Machine-learning estimates (not calculations)

(11-20)-oriented CClCuN surface in R3m
functional: ML-DFT-r2SCAN
ionization potential: 5.74 eV

Ga4GeSb2Te in I-42m
functional: ML-r2SCAN+rVV10
remark: without LO-TO splitting
highest zone-center phonon frequency: 272 cm⁻¹

Ca2Mg2SiGe in I41/amd
functional: ML-DFT-HSE06
electronic permittivity: 15.4

SiGe7H8SN4O2 in P1
functional: ML-r2SCAN+rVV10
shear modulus: 12.0 GPa

lithium terbium tetraphosphate in C2/c
functional: ML-DFT-r2SCAN
remark: 4f levels left out
estimated band gap: 6.83 eV

a-SiO2/a-HfO2 interface with Ge–Ce oxide interlayer (cation ratio 75:25)
functional: ML-DFT-r2SCAN
remark: a learned potential made the glass; this method failed a lab check; the HfO2 is largely crystalline
threshold shift: -0.296 V

Pb3Nb/amorphous ZrO2 interface, with 2 interfacial O atoms per nm²
functional: ML-DFT-r2SCAN
remark: a learned potential made the glass; this method failed a lab check
effective work function: 4.24 eV

(010)-oriented GaIr2Sr2 surface in C2/c
functional: ML-DFT-r2SCAN
work function: 2.86 eV

Cd3H19NaRb10Sr in P2_12_12_1
functional: ML-DFT-r2SCAN
mean electron effective mass: 0.92 electron masses

(010)-oriented Ge2PdRb6S8 surface in C2/m
functional: ML-r2SCAN+rVV10
ionization potential: 3.58 eV

Mg2OS in I-42d
functional: ML-DFT-r2SCAN
hole mass: 2.18 m_e

Mg14ZnCoO16 in P4/mmm
functional: ML-r2SCAN+U
mean electron effective mass: 30 electron masses

cubic RuSi(100) on a cubic Si(110) substrate, lattice match 2
functional: ML-r2SCAN+rVV10 with HSE06 band edges
valence offset (film less substrate): 0.23 eV

lutetium stannate in Fd-3m, Va_{Lu} migration, ion charge: 3, path: the easiest
functional: ML-HSE06 on a learned potential's paths
migration barrier: 2.56 eV

P312 SrGeTeO6(0001) on C2/c Nb2O5(100)
functional: ML-r2SCAN+rVV10
remark: this method failed a lab check
work of separation: 0.52 J/m²

Cr5Si3 in Fmm2
functional: ML-DFT-r2SCAN
resistivity at 300 K: 111 μΩ cm

Sr2CaO2(MnO3) in I4/m
functional: ML-r2SCAN and HSE06
static dielectric constant: 20.0

amorphous aluminum lanthanum oxide (Al0.73La0.27O1.5)
functional: ML-DFT-r2SCAN
remark: a learned potential made the glass
static dielectric constant: 13.1

ordered NiSi0.25Ge0.75 in P2_1/m
functional: ML-DFT-r2SCAN
bulk modulus: 158 GPa

As2Cs2KSc in Ibam
functional: ML-DFT-r2SCAN
mean lattice thermal conductivity with one isotope of each element at 300 K by the Boltzmann equation in r2SCAN: 0.89 W/(m K)

(001)-oriented OSSn surface in P2/m
functional: ML-r2SCAN+rVV10
surface energy: 0.16 J/m²

B10Mo3O24 in C2, vacant oxygen site
functional: ML-r2SCAN with HSE06 band edges
remark: further charges may be stable
transition level above valence band (0/-1): 4.23 eV

(101)-oriented NaSi17 surface in Cccm
functional: ML-DFT-r2SCAN
surface energy: 1.05 J/m²

a-HfSiPbOx (Hf:Si:Pb = 62:26:12)
functional: ML-r2SCAN with HSE06's shift
remark: a learned potential made the glass; this method failed a lab check
estimated Tauc gap: 4.80 eV

monolayer BiOBr on TaS2
functional: ML-r2SCAN+rVV10 with HSE06 band edges
remark: this method failed a lab check
electron barrier: 1.23 eV

Mg4Pt5V in P4/mmm
functional: ML-DFT-r2SCAN
bulk modulus: 144 GPa

K3V(AsO4)2 in P-3m1
functional: ML-r2SCAN+U
formation energy: -1.99 eV per atom

Os(10-10)/1L-antimonene junction
functional: ML-r2SCAN+rVV10
unrelaxed work of separation: 3.14 J/m²

(100)-oriented Mg3OTe2 surface in Cmc2_1
functional: ML-r2SCAN+rVV10
surface energy: 0.47 J/m²

(121)-oriented BaGa2In5 surface in Immm
functional: ML-DFT-r2SCAN
work function: 3.78 eV

Mn5V6Fe5Mo4 in Pmn21
functional: ML-r2SCAN, from the Fermi surface
mean plasma frequency: 2.43 eV

CrMoSe6 in P-1
functional: ML-DFT-HSE06
estimated band gap: 0.81 eV